Estimates for ideal, clean interfaces

1. Fm-3m InTe(100) on top of F-43m YNiSb(110): surrogate r2SCAN+rVV10 (remark: this method failed a lab check: work of separation) ideal work of separation (W_sep) 1.2 J/m²
2. Fm-3m Pt(111) on top of Pmn21 TaIrTe4(001): surrogate r2SCAN+rVV10 ideal work of separation (W_sep) 1.7 J/m²
3. P6/mmm YSi2(11-20) on Pbcn W2C(101): surrogate r2SCAN+rVV10 ideal work of separation (W_sep) 3.5 J/m²
4. Fddd TiSi2(111) on Pm-3m YZn(110): surrogate r2SCAN+rVV10 ideal work of separation (W_sep) 2.6 J/m²